Estimated by a model fitted to DFT

| Crystal | Symmetry | System | Theory | Binding energy (neutral pair from neutral constituents, energy released on pairing) [eV] |
|---|---|---|---|---|
| o-HfO2 | No. 29 | substitutional In on the Hf site paired with substitutional Al on the Hf site | surrogate hybrid DFT (HSE06) | 1.24 |